Estimates for ideal, clean interfaces

I4/mmm K2HgO2(001) on F-43m ZnSe(100); estimated r2SCAN+rVV10; interfacial work of separation: 0.71 J/m2
Pnma Ni3B(001) on I4/mmm Li2CN2(101); estimated r2SCAN+rVV10 (remark: this method failed a lab check: work of separation); interfacial work of separation: 1.12 J/m2
P63mc KSnAs(10-10) on P-3m1 MgAl2C2(0001); estimated r2SCAN+rVV10; interfacial work of separation: 0.59 J/m2
trigonal Zr5Te6(10-11)/L21 Co2MnGe(110); estimated r2SCAN+rVV10; interfacial work of separation: 1.69 J/m2
L21 Co2FeAl(110)/fcc Cu(100); estimated r2SCAN+rVV10; interfacial work of separation: 3.48 J/m2
monoclinic Pt3Si(11-1)/orthorhombic PbBr2(001); estimated r2SCAN+rVV10 (remark: this method failed a lab check: work of separation); interfacial work of separation: 0.72 J/m2
P6/mmm BaAg5(10-10) on Fm-3m Ni(100); estimated r2SCAN+rVV10; interfacial work of separation: 2.62 J/m2
monoclinic Nb6C5(11-1)/hexagonal LaZn5(0001); estimated r2SCAN+rVV10; interfacial work of separation: 2.97 J/m2
fcc Cu(111)/TiSi2(021) [Cmcm]; estimated r2SCAN+rVV10; interfacial work of separation: 2.89 J/m2
tetragonal Hf2Si(101)/trigonal PtSe2(0001); estimated r2SCAN+rVV10; interfacial work of separation: 1.76 J/m2
fcc Pt(100)/tetragonal CuInS2(110); estimated r2SCAN+rVV10 (remark: this method failed a lab check: work of separation); interfacial work of separation: 2.14 J/m2
Pm-3m RbAu(100) on I4/mmm Sr2TiO4(001); estimated r2SCAN+rVV10; interfacial work of separation: 0.48 J/m2
Cmc21 WP2(010) on P42/mnm Bi2MgO6(100); estimated r2SCAN+rVV10 (remark: this method failed a lab check: work of separation); interfacial work of separation: 3.67 J/m2
cubic Mo3Si(111)/fcc Pt(110); estimated r2SCAN+rVV10; interfacial work of separation: 5.36 J/m2
rhombohedral RbLuO2(10-14)/β-BaO2H2(001); estimated r2SCAN+rVV10; interfacial work of separation: 0.94 J/m2
hexagonal Sr(10-11)/hexagonal AuSn(10-10); estimated r2SCAN+rVV10; interfacial work of separation: 2.09 J/m2
Sr(001)–δ-MoN-structured MoN(10−10) interface; estimated r2SCAN+rVV10 (remark: this method has passed no lab check, and failed one on pairs that react); interfacial work of separation: 1.86 J/m2
orthorhombic Zn2SnO4(001) [spinel (100)]/zinc-blende ZnTe(110); estimated r2SCAN+rVV10; interfacial work of separation: 0.86 J/m2
cubic SrZrO3(110)/orthorhombic ThSe2(100); estimated r2SCAN+rVV10; interfacial work of separation: 1.17 J/m2
tetragonal HfH2(101)/cubic Laves phase YNi2(111); estimated r2SCAN+rVV10; interfacial work of separation: 2.46 J/m2
orthorhombic VB(010)/tetragonal Ta2B(211); estimated r2SCAN+rVV10; interfacial work of separation: 5.59 J/m2
trigonal IrGe4(0001)/cubic CoSi2(111); estimated r2SCAN+rVV10; interfacial work of separation: 2.78 J/m2
C15 MgCu2(100)/tetragonal Hf3Ge(100); estimated r2SCAN+rVV10; interfacial work of separation: 3.05 J/m2
cubic PbS(100)/tetragonal RbN3(112); estimated r2SCAN+rVV10; interfacial work of separation: 0.27 J/m2
Im-3m Li(110) on I-42m V3S(110); estimated r2SCAN+rVV10; interfacial work of separation: 1.62 J/m2
rutile IrO2(100)/monoclinic BaBiO3(111); estimated r2SCAN+rVV10 (remark: this method failed a lab check: work of separation); interfacial work of separation: 2.22 J/m2
TiSi2(010) [Cmcm]/cubic RuAl(110); estimated r2SCAN+rVV10; interfacial work of separation: 4.4 J/m2
orthorhombic Cu2SnTe3(010)/tetragonal CdSnAs2(101); estimated r2SCAN+rVV10 (remark: this method failed a lab check: work of separation); interfacial work of separation: 0.54 J/m2
Fm-3m Th(100) on P63/mmc MoTe2(0001); estimated r2SCAN+rVV10 (remark: this method failed a lab check: work of separation); interfacial work of separation: 1.21 J/m2
trigonal GeO2(10-10)/rhombohedral Fe2O3(01-12); estimated r2SCAN+rVV10; interfacial work of separation: 2.48 J/m2
cubic TiN(100)/orthorhombic KAuO2(010); estimated r2SCAN+rVV10 (remark: this method failed a lab check: work of separation); interfacial work of separation: 0.26 J/m2
orthorhombic Rb2PtS2(013)/rhombohedral AgInO2(01-12); estimated r2SCAN+rVV10; interfacial work of separation: 0.86 J/m2